Values estimated by a neural network for materials that may not exist (not first-principles results).

We ran ML-DFT (r2SCAN) on a dilute solid solution of titanium in Mo (space group #229) and found that its solution energy relative to the elemental solute is -1.0 eV.
We ran ML-DFT (r2SCAN) on ordered CdSiAs<sub>1.5</sub>P<sub>0.5</sub> (space group #5) and found that its Tr(κ<sub>L</sub>)/3 of the isotopically pure material at 300 K (BTE, r2SCAN functional) is 8 W/mK.
When Sc<sub>6</sub>Rh<sub>5</sub>Ge (space group #71) is calculated with ML-DFT (r2SCAN), the ω<sub>p</sub> is 3.7 eV.
We ran ML-hybrid DFT (HSE06) on CaC<sub>2</sub>N<sub>2</sub>H<sub>10</sub> (space group #5) and found that its predicted band gap is 4.6 eV.